Formula & Theory & Remark & Schottky barrier Φ$_n$ [eV] \\
\hline
AuSb2 on Ga2AsP(001) & ML-r²SCAN with HSE06 band edges & this method failed a lab check & 1.21 \\
La$_2$Ni$_3$ on Ge(111) & ML-r²SCAN with HSE06 band edges & this method failed a lab check & 0.49 \\
PtSn on InAlAs$_2$(001) & ML-r²SCAN with HSE06 band edges & this method failed a lab check & 0.63 \\
PdCu$_3$ on ZnSe(001) & ML-r²SCAN with HSE06 band edges & this method failed a lab check & 1.16 \\
Nb3Pt on Si(001), with segregated Er & ML-r²SCAN with HSE06 band edges & this method failed a lab check; 4f levels left out & 0.33 \\
Na on GaN(10$\bar{1}$0) & ML-r²SCAN with HSE06 band edges & this method failed a lab check & 0.99 \\
PtSn4 on AlGaN2(000-1) & ML-r²SCAN with HSE06 band edges & this method failed a lab check & 2.26 \\
VRh3 on InGaP2(110) & ML-r²SCAN with HSE06 band edges & this method failed a lab check & 0.85 \\
Cu2As on AlN(10-10) & ML-r²SCAN with HSE06 band edges & this method failed a lab check & 2.88 \\
Nb$_2$Se$_3$ on ZnSe(001) & ML-r²SCAN with HSE06 band edges & this method failed a lab check & 1.52 \\
NiGa on Ge(111) & ML-r²SCAN with HSE06 band edges & this method failed a lab check & 0.61 \\
Mg$_2$Y on CdZnTe$_2$(001) & ML-r²SCAN with HSE06 band edges & this method failed a lab check & 0.31 \\
Co$_2$Si on GaN(10$\bar{1}$0) & ML-r²SCAN with HSE06 band edges & this method failed a lab check & 1.03 \\
LaRh$_3$ on c-BN(110) & ML-r²SCAN with HSE06 band edges & this method failed a lab check & 2.31 \\
Co$_2$Si on AlN(000$\bar{1}$) & ML-r²SCAN with HSE06 band edges & this method failed a lab check & 2.87 \\
ScCu on Ge(110) & ML-r²SCAN with HSE06 band edges & this method failed a lab check & 0.43 \\